Surrogate-model predictions

Q: What does ML-estimated r²SCAN+rVV10 give for Fm-3m Pt(111) on R-3m RbLuO2(10-14) (remark: this method failed a lab check: work of separation)?
A: The work of separation per unit area is 1.16 J m-2.

Q: What does ML-estimated r²SCAN+rVV10 give for holmium arsenide (100) on top of aluminum(110)?
A: The work of separation per unit area is 1.3 J m-2.

Q: What does ML-estimated r²SCAN+rVV10 give for V3B2(100) on top of gold(110)?
A: The work of separation per unit area is 3.7 J m-2.

Task: estimate the ML-estimated r²SCAN+rVV10 result for P-3m1 Mg3Sb2(10-11) on P212121 BaSiO3(001).
Answer: work of separation per unit area 0.88 J m-2

Task: estimate the ML-estimated r²SCAN+rVV10 result for indium(101) on top of LuRh2(110).
Answer: work of separation per unit area 3.05 J m-2

Task: estimate the ML-estimated r²SCAN+rVV10 result for nickel monoaluminide (110) on top of yttrium fluorosulfide (10-10) (remark: this method failed a lab check: work of separation).
Answer: work of separation per unit area 0.55 J m-2

Q: What does ML-estimated r²SCAN+rVV10 give for Zr3GeO8(101) on top of scandium vanadate (100)?
A: The work of separation per unit area is 0.99 J m-2.

Task: estimate the ML-estimated r²SCAN+rVV10 result for Al(001) on TiSi2(111) (C49 structure) (remark: this method has passed no lab check, and failed one on pairs that react).
Answer: interface separation energy 1.9 J m-2

Task: estimate the ML-estimated r²SCAN+rVV10 result for ferroelectric orthorhombic hafnium oxide (110) on top of terbium nitride (100).
Answer: work of separation per unit area 2.01 J m-2

Q: What does ML-estimated r²SCAN+rVV10 give for zirconium disilicide (021) on top of silver(111)?
A: The work of separation per unit area is 2.11 J m-2.

Q: What does ML-estimated r²SCAN+rVV10 give for Cu3Au(111) bonded to MoN-terminated molybdenum mononitride (11−20) (remark: this method has passed no lab check, and failed one on pairs that react)?
A: The interface separation energy is 2.76 J m-2.

Task: estimate the ML-estimated r²SCAN+rVV10 result for Fm-3m SrSe(100) on Fm-3m KI(100).
Answer: work of separation per unit area 0.23 J m-2

Task: estimate the ML-estimated r²SCAN+rVV10 result for ferroelectric orthorhombic zirconia(210) on top of strontium carbonate (001).
Answer: work of separation per unit area 1.41 J m-2

Task: estimate the ML-estimated r²SCAN+rVV10 result for Pnma Co2Si(101) on Pm-3m YMg(110).
Answer: work of separation per unit area 3.48 J m-2

Q: What does ML-estimated r²SCAN+rVV10 give for holmium(0001) on top of Ti8C5(0001)?
A: The work of separation per unit area is 3.59 J m-2.

Task: estimate the ML-estimated r²SCAN+rVV10 result for tungsten(110) bonded to lanthanum gallate (010) (remark: this method failed a lab check: a work of adhesion's change between two substrates).
Answer: interface separation energy 2.88 J m-2